Estimated by a model fitted to DFT

Calculations on Mg on Hf's site next to Ti on Zr's site in HfZrO4 in Pc (an ordered alloy) with estimated HSE06 hybrid DFT yield a binding energy (positive if they attract) (between neutral defects) of 0.4 eV.
With surrogate HSE06 hybrid DFT, we obtain for a vacancy of O next to interstitial Mn in monoclinic HfO2 in P21/c (remark: shallow levels aren't counted) a transition level above valence band (-1/-2) of 5.35 eV.
Calculations on oxygen at the phosphorus position paired with boron at the indium position (OP–BIn) in InP with ML-predicted HSE06 hybrid DFT yield a binding energy (positive if they attract) (B_In(0) + O_P(+1) → B_In–O_P(+1)) of 0.44 eV.
Calculations on diffusion of interstitial antimony in bulk 2H-WS2 in P6_3/mmc, No. 194 (neutral) with ML-predicted r2SCAN meta-GGA yield a migration barrier of 0.99 eV.
Calculations on titanium at the zirconium position paired with beryllium at the zirconium position (TiZr–BeZr) in monoclinic ZrO2 with estimated HSE06 hybrid DFT yield a binding energy (positive if they attract) (Be_Zr(+2) + Ti_Zr(+1) → Be_Zr–Ti_Zr(+3)) of 0.19 eV.
With ML-predicted r2SCAN meta-GGA, we obtain for diffusion of interstitial aluminum in cuprite Cu2O in Pn-3m, No. 224 (+1 charge state) a migration barrier of 0.8 eV.
Calculations on the nickel interstitial paired with germanium at the silicon position (Ni_i–Ge_Si) in 4H-SiC in P6_3mc, No. 186 with estimated HSE06 hybrid DFT yield a binding energy (positive if they attract) (Ge_Si(0) + Ni_i(-1) → Ge_Si–Ni_i(-1)) of 0.07 eV.
With ML-estimated HSE06 hybrid DFT, we obtain for gallium at the sulfur position paired with chlorine at the sulfur position (GaS–ClS) in molybdenite (MoS2) in P6_3/mmc, No. 194 a binding energy (positive if they attract) (Cl_S(0) + Ga_S(-1) → Cl_S–Ga_S(-1)) of 0.23 eV.
With ML-predicted r2SCAN meta-GGA, we obtain for diffusion of the Ge_Ga-V_Ga complex in GaSb (neutral) a migration barrier of 1.57 eV.
With ML-HSE06 hybrid DFT, we obtain for N on O's site next to interstitial Na in cubic Y2O3 in Ia-3 a binding energy (positive if they attract) (between neutral defects) of 3.51 eV.
Calculations on nickel at the magnesium position paired with bromine at the oxygen position (NiMg–BrO) in MgO with estimated HSE06 hybrid DFT yield a binding energy (positive if they attract) (Fermi level at the valence band's top) of -0.39 eV.
Calculations on Na on Ti's site next to Nb on Ti's site in anatase TiO2 in I41/amd with ML-HSE06 hybrid DFT yield a binding energy (positive if they attract) (between neutral defects) of 2.68 eV.